Approximate values from a learned model:

With ML-r2SCAN+rVV10 shifted to the HSE06 gap, we obtain for C3H8CaNO7Sb (P21) a Abbe number of 47.7.
With ML-r2SCAN+U shifted to the HSE06 gap, we obtain for NaVH2Sb2O8 (P21212) a Abbe number of 22.7.
With ML-r2SCAN shifted to the HSE06 gap, we obtain for ordered Cd0.5Mg0.5S (I-42d) a Abbe number of 16.5.
With ML-r2SCAN+rVV10 shifted to the HSE06 gap, we obtain for C9H10ScF4PO2 (P-1) a Abbe number of 23.1.
With ML-r2SCAN with independent particles and HSE06's gap, we obtain for In5Mg4Ba6Sb5O30 (Fm-3m) a Abbe number of 29.9.
Calculations on SnBa3Cl8 (I4/mmm) with ML-r2SCAN+rVV10 shifted to the HSE06 gap yield a Abbe number of 28.6.
Calculations on Al6Mn4SrCl6F12 (P-1) with ML-r2SCAN+U+rVV10 shifted to the HSE06 gap yield a Abbe number of 20.6.
With ML-r2SCAN shifted to the HSE06 gap, we obtain for Ga2K2As2O7 (P-3m1) a Abbe number of 36.2.
With ML-r2SCAN+rVV10 shifted to the HSE06 gap, we obtain for Bi2SrO4 (R-3m) a Abbe number of 16.4.
With ML-r2SCAN+U shifted to the HSE06 gap, we obtain for BiNiO3F (P21/c) a Abbe number of 9.3.
Calculations on K2Sb4Se7 (P-1) with ML-r2SCAN+rVV10 shifted to the HSE06 gap yield a Abbe number of 5.05.
Calculations on In3INb2O8 (P-3m1) with ML-r2SCAN shifted to the HSE06 gap yield a Abbe number of 13.5.
With ML-r2SCAN+rVV10 shifted to the HSE06 gap, we obtain for Cu2CsRbBr4 (P63mc) a Abbe number of 26.3.
Calculations on Ge12H14Se2I4N2Sn (P21/c) with ML-r2SCAN+rVV10 shifted to the HSE06 gap yield a Abbe number of 6.10.
Calculations on InUCl6 (R-3) with ML-r2SCAN+rVV10 shifted to the HSE06 gap yield a Abbe number of 7.7.
With ML-r2SCAN+rVV10 shifted to the HSE06 gap, we obtain for C16H18SrO10 (P-1) a Abbe number of 22.5.
With ML-r2SCAN shifted to the HSE06 gap, we obtain for MgSc2SiO6 (Pca21) a Abbe number of 50.0.
Calculations on Te2H6S2 (P21/c) with ML-r2SCAN+rVV10 shifted to the HSE06 gap yield a Abbe number of 7.7.
With ML-r2SCAN shifted to the HSE06 gap, we obtain for neodymium zirconate (Fd-3m) a Abbe number of 39.5.
With ML-r2SCAN+rVV10 shifted to the HSE06 gap, we obtain for C2H12O4S (P21/c) a Abbe number of 57.7.
With ML-r2SCAN shifted to the HSE06 gap, we obtain for Cr9Ag3O2S13 (P-6) a Abbe number of 7.8.
Calculations on C8H7FAs2 (I4/m) with ML-r2SCAN+rVV10 shifted to the HSE06 gap yield a Abbe number of 22.8.
With ML-r2SCAN+rVV10 shifted to the HSE06 gap, we obtain for Si16H18CuO10 (P-1) a Abbe number of 18.4.
With ML-r2SCAN+rVV10 shifted to the HSE06 gap, we obtain for ZnMg3Se3S (R3) a Abbe number of 17.6.
With ML-r2SCAN shifted to the HSE06 gap, we obtain for TiWO4 (Cmmm) a Abbe number of 11.8.
Calculations on Ga3Sr4BaS12 (P2/m) with ML-r2SCAN shifted to the HSE06 gap yield a Abbe number of 14.1.
With ML-r2SCAN+rVV10 shifted to the HSE06 gap, we obtain for OsTlRbKCl8 (Pbcn) a Abbe number of 7.0.
Calculations on Ra2LiPO2N2 (Cmc21) with ML-r2SCAN+rVV10 with independent particles and HSE06's gap yield a Abbe number of 29.2.
Calculations on C13H8CuF3N2Se (C2/m) with ML-r2SCAN+rVV10 shifted to the HSE06 gap yield a Abbe number of 8.8.
Calculations on C9H14N2O2S2 (P-1) with ML-r2SCAN+rVV10 shifted to the HSE06 gap yield a Abbe number of 21.3.
With ML-r2SCAN+rVV10 shifted to the HSE06 gap, we obtain for Ag(BF4)2 (C2/m) a Abbe number of 10.8.
Calculations on Hf2SrBa2O7 (I4/mmm) with ML-r2SCAN shifted to the HSE06 gap yield a Abbe number of 41.1.